Estimated by a model fitted to DFT

With estimated HSE06, we obtain for the C_O-V_Zr pair in monoclinic ZrO2 (space group P21/c) a binding energy in the neutral charge state of 9.08 eV.
Calculations on Cr on the Si site paired with a Si vacancy [-2] in SiC (space group P63mc) (4H) with ML-estimated r2SCAN yield a hopping barrier for long-range diffusion of 3.66 eV.
With surrogate HSE06, we obtain for P in place of one Al atom next to a Sn atom occupying an Al site in α-Al2O3 (remark: shallow levels aren't counted) a transition level below conduction band (-1/-3) of 1.78 eV.
With surrogate HSE06, we obtain for the nearest-neighbour configuration of Y occupying one Si site and S occupying one O site in α-quartz SiO2 (remark: shallow levels aren't counted) a ε(0/-1) referenced to the valence band edge of 3.48 eV.
Calculations on silver replacing a hafnium atom paired with lanthanum on the hafnium site in monoclinic HfO2 with ML-predicted HSE06 yield a binding energy evaluated at mid-gap of -0.28 eV.
Calculations on the N-on-O substitution as a nearest neighbour of substitutional Y on the Ga site in β-Ga2O3 with surrogate HSE06 yield a neutral complex dissociation energy of -0.44 eV.
With ML-estimated r2SCAN, we obtain for Sn(Ni) diffusing via V(Ni) in NiSi2 (fluorite-type) a hopping barrier for long-range diffusion of 3.64 eV.
With ML-estimated HSE06, we obtain for substitutional P on the Ga sublattice beside F in place of one As atom in zinc-blende GaAs a binding energy when E_F lies at mid-gap of 1.36 eV.
With ML-estimated HSE06, we obtain for gallium in place of one calcium atom next to a P_F substitution in fluorite CaF2 a complex binding energy, Ga_Ca(+1) + P_F(0) → Ga_Ca–P_F(+1) of 1.85 eV.
Calculations on Cl at an O site next to a Nb_Si substitution in zircon, ZrSiO4 with ML-predicted HSE06 yield a binding energy (positive if they attract) (Fermi level at mid-gap) of -0.12 eV.
With surrogate HSE06, we obtain for vacancy-mediated Be_Ti (V_Ti partner) [-6] in rutile TiO2 a diffusion barrier of 1.44 eV.
Calculations on H at an interstitial site directly beside substitutional P on the Zr site in HfZrO4 (space group Pc) (an ordered alloy) with ML-predicted HSE06 (remark: shallow levels aren't counted) yield a ε(0/-1) − E_V of 5.06 eV.